Approximate values from a learned model for real and hypothetical materials.

1. amorphous B54Ta32Hf14 oxide: ML-r2SCAN with HSE06's shift (remark: a learned potential made the glass; this method failed a lab check) predicted Tauc gap 5.10 eV
2. ordered BaHf0.25Ti0.75O3 (#166): ML-DFT (r2SCAN) electron effective mass 1.40 electron masses